Formula  Method  Interface energy [J/m²]
Rh/ZnS (001) stack  ML-r²SCAN  1.27
VAu$_2$/AlGaN$_2$ (000$\bar{1}$) stack  ML-r²SCAN  1.47
interface between ErH2 and AlP(110)  ML-r²SCAN  0.32
BaSi$_6$/Si (110) stack, with interfacial Be  ML-r²SCAN  0.46
TiGa$_3$/AlGaN$_2$ (000$\bar{1}$) stack  ML-r²SCAN  0.66
Zr$_2$Rh/3C-SiC (001) stack  ML-r²SCAN  1.15
PtTe2 on InGaAs2(001)  ML-r²SCAN  0.60
Nb5Si3 on Ga2AsP(001)  ML-r²SCAN  1.04
NbSi$_2$/AlAs (110) stack  ML-r²SCAN  1.66
VNi$_2$Ga/Si (111) stack  ML-r²SCAN  -0.16
YGe on O-terminated diamond(110)  ML-r²SCAN  -3.65
TiN on Si(001), with segregated Y  ML-r²SCAN  1.35
PdSn$_3$/c-BN (110) stack  ML-r²SCAN  3.48
MoRh$_3$/AlGaN$_2$ (0001) stack  ML-r²SCAN  1.49
AuGa$_2$/4H-SiC (000$\bar{1}$) stack  ML-r²SCAN  1.55
MoPt$_2$Si$_3$/BeTe (001) stack  ML-r²SCAN  1.04
CuZn/GaN (000$\bar{1}$) stack  ML-r²SCAN  1.41
Ta$_2$Co/6H-SiC (000$\bar{1}$) stack  ML-r²SCAN  1.72
Cu$_2$Sb/Ga$_2$AsSb (110) stack  ML-r²SCAN  0.51
TiSi/CdSe (000$\bar{1}$) stack  ML-r²SCAN  0.23
IrSn/Ge (110) stack  ML-r²SCAN  0.48
LaPb$_3$/3C-SiC (001) stack  ML-r²SCAN  1.69
Pd$_2$Si/N-terminated diamond (001) stack  ML-r²SCAN  3.90
PtPb$_4$/c-BN (001) stack  ML-r²SCAN  4.92
Ta5Si3 on AlGaSb2(110)  ML-r²SCAN  1.40
VNi$_2$/Si (111) stack, with interfacial P  ML-r²SCAN  -0.32
V$_3$Pt/ZnO (0001) stack  ML-r²SCAN  -0.64
Nb3Ga2 on GaSb(001)  ML-r²SCAN  1.08
YPd$_3$/AlN (10$\bar{1}$0) stack  ML-r²SCAN  1.67
W$_2$B/Ga$_2$AsP (110) stack  ML-r²SCAN  1.91
ZrH/Ge (001) stack  ML-r²SCAN  -0.32
VNi$_2$/AlGaN$_2$ (000$\bar{1}$) stack  ML-r²SCAN  1.74